* BaNaCuGeS4 (I-4): ML-DD-r²SCANH with spin-orbit coupling predicted electronic band gap 3.09 eV
* GdBi2O4At (P4/mmm): ML-HSE06 predicted electronic band gap 1.48 eV
* MgBi8Pd4 (P3m1): ML-HSE06 predicted electronic band gap 0.00 eV
* Ba4InBi4 (P42/nmc): ML-HSE06 predicted electronic band gap 0.00 eV